Estimates from a network trained on simulations (not calculations)

According to ML-r2SCAN on a learned potential's paths, Se migration by the interstitial mechanism in Zn3BeSe4 (I-42m) (path: the easiest) has a migration barrier of 0.23 eV.
According to ML-r2SCAN on a learned potential's paths, F interstitial migration in B3 F1 Mg5 O9 (No. 8) (ion charge: -1, path: the easiest) has a migration barrier of 0.23 eV.
According to ML-HSE06 on a learned potential's paths, Cr vacancy hopping in Cr1 O5 Y2 (No. 62) (ion charge: 2, path: the easiest) has a migration barrier of 2.36 eV.
According to ML-r2SCAN on a learned potential's paths, Ra migration by the interstitial mechanism in Ra2Nb2TeO10 (Pbca) (charge: 2, path: the easiest) has a migration barrier of 1.23 eV.
According to ML-HSE06 on a learned potential's paths, Cu interstitial migration in Cu2 S3 Si1 (No. 9) (ion charge: 1, path: the easiest) has a migration barrier of 0.15 eV.
According to ML-r2SCAN on a learned potential's paths, Sc vacancy hopping in Al1 Ir5 Sc4 (No. 123) (path: the easiest) has a migration barrier of 1.76 eV.
At the ML-HSE06 on a learned potential's paths level, F vacancy hopping in Cd1 F2 (No. 136) (ion charge: -1, path: the easiest) shows a migration barrier of 0.37 eV.
At the ML-HSE06 on a learned potential's paths level, In vacancy hopping in Hf1 In2 O5 (No. 1) (ion charge: 2, path: the easiest) shows a migration barrier of 1.66 eV.